Estimates, from a fitted model

Columns: ML-estimated mean atomic volume [Å^3]; ML-estimated enthalpy of formation [eV per atom]
Bi8InAuCl9, 29.9 -0.70
ErP2Pt4, 16.06 -0.90
Ti2H12C4Br2O, 11.36 -0.50
SrC4O4, 13.80 -1.30
Dy2Pt2O7, 11.98 -2.24
LaTe2O2Cl10, 28.2 -1.28
Zr6Ga2Ir (No. 189), 20.4 -0.59
B7Cl5 (No. 2), 16.49 -0.62